mercury dichloride (space group Cmce, #64) (T/K = 300) was studied in ML-r2SCAN, where its isotopically pure lattice thermal conductivity equals 0.63 W/(m K).
Within ML-r2SCAN, Cd3Tl2Te4 (space group Ibam, #72) is found to have a heat of formation of -0.46 eV atom⁻¹.
Hafnium dissolved at low concentration in iridium (space group Fm-3m, #225) was studied in ML-r2SCAN, where its solution enthalpy referenced to the pure solute element equals -2.50 eV.
Within ML-r2SCAN+U, PuSO6 (space group I4/m, #87) (remark: without LO-TO splitting) is found to have a maximum zone-center phonon frequency (no LO-TO splitting) of 1142 cm-1.
Within ML-r2SCAN, Pd5IrTi6 (space group Immm, #71) is found to have a shear modulus of 63 GPa.
Within ML-r2SCAN with hybrid band edges, the interface between a-Tb2O3 and SiGe3 (remark: a learned potential made the glass; this method failed a lab check; 4f levels left out) is found to have a conduction-band offset (insulator minus the semiconductor) of 2.08 eV.
bilayer CaPSe3 was studied in ML-r2SCAN+rVV10 (remark: this method failed a lab check), where its separation work equals 0.215 J/m².
Within ML-HSE06 with spin–orbit coupling, In0.6875Al0.0625Ga0.25P/AlAs on AlAs(001) (remark: this method failed a lab check) is found to have a conduction-band offset (second layer minus the first layer) of 0.12 eV.